Estimates, from a fitted model

Columns: ML-estimated elastic constant C12 [GPa]; ML-estimated formation enthalpy [eV/atom]; ML-estimated Youngs modulus [GPa]; ML-estimated total thermal conductivity [W/(m K)]
Ti0.75V0.25 95 -0.01 85 14
CsCl0.3Br0.7 9.6 -2.2 21.8 0.72
Mn0.65Ru0.35 113 -0.11 236 17
Br2O 8.7 -0.01 16.6 1.7
SnB2F8 16.5 -2.8 28.9 1.4
HoAl2Ni2Sb 66 -0.72 150 23
WPtNi (Fm-3m) 250 -0.19 316 28
Ho0.9Cd0.1As 35.3 -1.5 119 2.3
CsKBr2 6.6 -2.1 18.0 1.2
Tb6SeO10 102 -3.5 171 2.3
Zr0.63Ta0.37Co2 142 -0.33 220 12
Zn0.34Cd0.66S 53 -0.9 59 5.5
Dy2Mo2Se7 39.0 -1.2 84 1.9
Na4AlCl3O11 18.8 -1.1 42.7 1.4
ZrMnNb2Pb3O11 83 -2.4 130 1.1
LiIr4 172 -0.13 358 51
Ba0.081Mg0.069Al1.9Si2.9Ge0.1Pb2.925O12 61 -2.6 129 2.2
In3AsP2 49.8 -0.35 81 18
CsF0.4I0.6 10.0 -2.2 19.2 0.61
RhN 225 0.08 268 51
BaNdAgHg 26.8 -0.39 39.7 9
Ta0.96Nb0.04C0.93 132 -0.74 507 51
Zr3.77Sn0.23 71 -0.19 100 11
Al1.2Ni2.8 146 -0.47 200 30
FeRh5 (P4/mmm) 181 -0.03 328 55
NbAl2 81 -0.40 231 26
MgP2 38.1 -0.53 68 7.2
FeAuNi 136 -0.02 139 45
Sn7Ir 50 -0.20 77 11
Fe0.76Ni0.24 122 -0.01 156 66
RbCdH3 16.0 -0.13 34.5 1.9
Ta4Be2SiSn2O18 134 -2.8 254 4.0